Surrogate-model predictions

a film of SrNbO3(010) on IrGe(001) was studied in ML-r2SCAN+rVV10, where its work per unit area to separate the interface into two free surfaces equals 1.86 J/m^2.

Within ML-r2SCAN+rVV10, a film of Ga2AsP(001) [zincblende (100)] on LaN(100) is found to have a work per unit area to separate the interface into two free surfaces of 1.82 J/m^2.

a film of LaRh(010) on Cu3TaS4(110) was studied in ML-r2SCAN+rVV10 (remark: this method failed a lab check: work of separation), where its work per unit area to separate the interface into two free surfaces equals 1.43 J/m^2.

Within ML-r2SCAN+rVV10, a film of BaAg2(011) on Ir4Si5(001) is found to have a work per unit area to separate the interface into two free surfaces of 1.87 J/m^2.

a film of HoTe(100) on TiH2(101) was studied in ML-r2SCAN+rVV10, where its work per unit area to separate the interface into two free surfaces equals 1.1 J/m^2.

Im-3m W(100) on P42/mnm RuO2(110) was studied in ML-r2SCAN+rVV10, where its work per unit area to separate the interface into two free surfaces equals 5.27 J/m^2.

Cu(001) on Li2O(110) (antifluorite structure) was studied in ML-r2SCAN+rVV10 (remark: this method failed a lab check: a work of adhesion's change between two substrates), where its reversible work per unit area to separate the interface into two free surfaces equals 1.11 J/m^2.

Within ML-r2SCAN+rVV10, a film of ZrH2(101) on Pb(111) is found to have a work per unit area to separate the interface into two free surfaces of 1.41 J/m^2.

I4/mmm ZrAl3(101) on I4/mmm TaNi2(110) was studied in ML-r2SCAN+rVV10, where its work per unit area to separate the interface into two free surfaces equals 3.77 J/m^2.

a film of BaNbO3(100) on KYS2(0001) was studied in ML-r2SCAN+rVV10 (remark: this method failed a lab check: work of separation), where its work per unit area to separate the interface into two free surfaces equals 0.49 J/m^2.

Au(001)/Al-terminated AlB2(0001) was studied in ML-r2SCAN+rVV10 (remark: this method has passed no lab check, and failed one on pairs that react), where its reversible work per unit area to separate the interface into two free surfaces equals 3.1 J/m^2.

Within ML-r2SCAN+rVV10, a film of SrSn(010) on MgBr2(0001) (remark: this method failed a lab check: work of separation) is found to have a work per unit area to separate the interface into two free surfaces of 0.36 J/m^2.

a film of Pd2B(010) on RbDyS2(10-11) was studied in ML-r2SCAN+rVV10 (remark: this method failed a lab check: work of separation), where its work per unit area to separate the interface into two free surfaces equals 1.02 J/m^2.

a film of NiAl(110) on hexagonal Co(10-11) was studied in ML-r2SCAN+rVV10, where its work per unit area to separate the interface into two free surfaces equals 3.74 J/m^2.

a film of LuMg(100) on SrHfO3(010) was studied in ML-r2SCAN+rVV10 (remark: this method failed a lab check: work of separation), where its work per unit area to separate the interface into two free surfaces equals 1.9 J/m^2.

Within ML-r2SCAN+rVV10, P63/mmc ZrNi3(10-10) on P-4m2 Si3Ge(210) [diamond structure (310)] (remark: this method failed a lab check: work of separation) is found to have a work per unit area to separate the interface into two free surfaces of 3.64 J/m^2.

Within ML-r2SCAN+rVV10, Pm-3m SrHg(110) on Cmcm YGe3(010) is found to have a work per unit area to separate the interface into two free surfaces of 1.69 J/m^2.

Within ML-r2SCAN+rVV10, a film of ScTe(10-10) on RhTe(10-11) is found to have a work per unit area to separate the interface into two free surfaces of 1.13 J/m^2.

Within ML-r2SCAN+rVV10, a film of Ta(110) on ThRh3(110) is found to have a work per unit area to separate the interface into two free surfaces of 5.32 J/m^2.

Within ML-r2SCAN+rVV10, a film of HfMo2(110) on NdCd(100) is found to have a work per unit area to separate the interface into two free surfaces of 3.38 J/m^2.

a film of CoSi(110) on MgSiAs2(100) was studied in ML-r2SCAN+rVV10 (remark: this method failed a lab check: work of separation), where its work per unit area to separate the interface into two free surfaces equals 1.62 J/m^2.

Within ML-r2SCAN+rVV10, a film of PdCoO2(01-12) on Ni2Si(001) is found to have a work per unit area to separate the interface into two free surfaces of 2.39 J/m^2.

Within ML-r2SCAN+rVV10, Fm-3m MgO(100) on Fm-3m Ba2MgWO6(100) is found to have a work per unit area to separate the interface into two free surfaces of 2.12 J/m^2.

Y(0001)/CoSi2(111) was studied in ML-r2SCAN+rVV10 (remark: this method has passed no lab check, and failed one on pairs that react), where its reversible work per unit area to separate the interface into two free surfaces equals 3.89 J/m^2.

a film of Nb3Ge(111) on Cu(100) was studied in ML-r2SCAN+rVV10, where its work per unit area to separate the interface into two free surfaces equals 3.22 J/m^2.

Within ML-r2SCAN+rVV10, CuZn(110)/PtCoO2(11−20) (remark: this method has passed no lab check, and failed one on pairs that react) is found to have a reversible work per unit area to separate the interface into two free surfaces of 2.35 J/m^2.

Within ML-r2SCAN+rVV10, a film of YCo5(10-10) on LaZn(100) is found to have a work per unit area to separate the interface into two free surfaces of 3.6 J/m^2.

Fm-3m Al(111) on Fm-3m SrTe(100) was studied in ML-r2SCAN+rVV10 (remark: this method failed a lab check: work of separation), where its work per unit area to separate the interface into two free surfaces equals 0.48 J/m^2.

a film of MoB2(10-14) on NdGa2(10-11) was studied in ML-r2SCAN+rVV10, where its work per unit area to separate the interface into two free surfaces equals 2.76 J/m^2.

Within ML-r2SCAN+rVV10, a film of Mo2N(100) on Sr2Ge(001) (remark: this method failed a lab check: work of separation) is found to have a work per unit area to separate the interface into two free surfaces of 1.63 J/m^2.

Within ML-r2SCAN+rVV10, Pm-3m PrHg(110) on R-3m Ba2NF(10-14) (remark: this method failed a lab check: work of separation) is found to have a work per unit area to separate the interface into two free surfaces of 1.14 J/m^2.

Within ML-r2SCAN+rVV10, P-3m1 Ta2C(10-10) on R-3m RbLuSe2(10-14) (remark: this method failed a lab check: work of separation) is found to have a work per unit area to separate the interface into two free surfaces of 1.35 J/m^2.